Machine-learning estimates, not calculations

| crystal | space group | system | theory | migration barrier [eV] |
|---|---|---|---|---|
| SiC | P63mc | N migration by the vacancy mechanism, 4H, on C's site, paired with a vacancy of C, charge +3 | ML-DFT-r2SCAN | 4.48 |